Estimates for ideal, clean interfaces

surrogate r²SCAN+rVV10 run on CrSb (10-10) with a ScGe2 (010) overlayer finished: work of separation = 1.59 J/m²